- Zn2InGa6 (C2/m): ML-r²SCAN estimated band gap E$_g$ 0.0 eV